Estimates for ideal, clean interfaces

Calculations on BeSe(100) (F-43m)/Na4OI2(001) (I4/mmm) with ML-r²SCAN+rVV10 yield a work of separation of 0.33 J m-2. Calculations on Fe(110) (Im-3m)/Cu2O(111) (Pn-3m) with ML-r²SCAN+rVV10 (remark: this method failed a lab check: work of separation) yield a work of separation of 2.41 J m-2. Calculations on RuAl(100) (Pm-3m)/Ti2O3(11-20) (R-3c) with ML-r²SCAN+rVV10 yield a work of separation of 3.57 J m-2. Calculations on P63/mmc K3P(0001) on C2/m Ca3V2O8(201) with ML-r²SCAN+rVV10 yield a work of separation of 0.51 J m-2. Calculations on Co2MnSi(111) (Fm-3m)/V3Ge(111) (Pm-3n) with ML-r²SCAN+rVV10 yield a work of separation of 5.39 J m-2. Calculations on NdAlO3(10-14) (R-3c)/CdSe(110) (F-43m) with ML-r²SCAN+rVV10 yield a work of separation of 0.68 J m-2. Calculations on La(111) (Fm-3m)/Mo3B2(110) (P4/mbm) with ML-r²SCAN+rVV10 yield a work of separation of 3.65 J m-2. Calculations on Ti(0001) (P63/mmc)/Mg4Nb2O9(0001) (P-3c1) with ML-r²SCAN+rVV10 (remark: this method failed a lab check: work of separation) yield a work of separation of 2.79 J m-2. With ML-r²SCAN+rVV10, we obtain for FeAl6(100) (Cmcm)/In(110) (I4/mmm) a work of separation of 1.25 J m-2. With ML-r²SCAN+rVV10, we obtain for MoB(001) (I41/amd)/Ti3AlC2(0001) (P63/mmc) a work of separation of 5.19 J m-2. With ML-r²SCAN+rVV10, we obtain for TmOI(001) (P4/nmm)/HgI2(001) (P42/nmc) a work of separation of 0.18 J m-2. With ML-r²SCAN+rVV10, we obtain for Pd(100) (Fm-3m)/Pt3Ge(211) (I4/mcm) a work of separation of 3.56 J m-2.